Output of a DFT surrogate for real and hypothetical materials (not calculations)

When CdSe(110) (F-43m) on Cr3C2(001) (Pnma) is calculated with ML-r²SCAN+rVV10 (remark: this method failed a lab check), the work of separation is 1.99 J/m².

We ran ML-DFT (r2SCAN) on B2EuIr2 [Fddd] and found that its plasma frequency is 2.58 eV.

We ran ML-DFT (r2SCAN) on Ca3Ga3In4Pt [Cmcm] and found that its phonon-limited resistivity at 300 K is 30.2 μΩ cm.

When WOF6 [Cm] is calculated with ML-r²SCAN+U and PBEsol+U, the electronic permittivity is 2.30.